{"compound": "potassium hexachloromanganate(II)", "space_group": "R3̄c, no. 167", "method": "ML-r2SCAN+U+rVV10", "estimated min. direct gap [eV]": 4.75}
{"compound": "Ca5MgWS6F6", "space_group": "P1", "method": "ML-DFT-r2SCAN", "estimated min. direct gap [eV]": 1.60}
{"compound": "LaMnGeO₅", "space_group": "P1̄, no. 2", "method": "ML-DFT-HSE06", "estimated min. direct gap [eV]": 3.13}
{"compound": "zinc molybdate", "space_group": "Pnma, no. 62", "method": "ML-DFT-HSE06", "estimated min. direct gap [eV]": 5.07}